Surrogate-model predictions (not simulated directly):

We ran ML-r2SCAN+rVV10 on SiC1.15N0.35 glass (ρ = 2.716 g/cm³) (remark: a learned potential made the glass) and found that its Young's modulus of elasticity is 252 GPa.

When (Si0.74Ti0.26)O2 glass is calculated with ML-r2SCAN+rVV10 (remark: a learned potential made the glass), the Young's modulus of elasticity is 63 GPa.

We ran ML-r2SCAN+rVV10 on Hf/Mg-doped Ga2O3 glass (9 cation % Hf and 6 cation % Mg) (remark: a learned potential made the glass) and found that its Young's modulus of elasticity is 121 GPa.

When glassy zirconium-aluminum-nickel (49 at.% Zr, 29 at.% Al and 22 at.% Ni) is calculated with ML-r²SCAN (remark: a learned potential made the glass; the modulus is about 15% above a fully relaxed glass's), the Young's modulus of elasticity is 101 GPa.

We ran ML-r2SCAN+rVV10 on Ga19.8Mg14.4Zn10.8O55 glass (remark: a learned potential made the glass) and found that its Young's modulus of elasticity is 107 GPa.

We ran ML-r2SCAN+rVV10 on P-doped SrO glass (6 cation % P) (remark: a learned potential made the glass) and found that its Young's modulus of elasticity is 52 GPa.

We ran ML-r²SCAN on glassy cobalt-yttrium-titanium-phosphorus (48 at.% Co, 31 at.% Y, 12 at.% Ti and 9 at.% P) (remark: a learned potential made the glass; the modulus is about 15% above a fully relaxed glass's) and found that its Young's modulus of elasticity is 80 GPa.

We ran ML-r2SCAN+rVV10 on amorphous Ta49Ag33Si14Hf4 oxide (remark: a learned potential made the glass) and found that its Young's modulus of elasticity is 79 GPa.

When Ti16.2Nb5.5Hf5.8Zr4.9O67.6 glass is calculated with ML-r2SCAN+rVV10 (remark: a learned potential made the glass), the Young's modulus of elasticity is 122 GPa.

When (Hf0.53Zr0.25Ti0.22)O2 glass is calculated with ML-r2SCAN+rVV10 (remark: a learned potential made the glass), the Young's modulus of elasticity is 142 GPa.

We ran ML-r²SCAN on glassy cobalt-hafnium (78 at.% Co and 22 at.% Hf) (remark: a learned potential made the glass; the modulus is about 15% above a fully relaxed glass's) and found that its Young's modulus of elasticity is 145 GPa.

When Al47.1O17.5N35.4 glass is calculated with ML-r2SCAN+rVV10 (remark: a learned potential made the glass), the Young's modulus of elasticity is 215 GPa.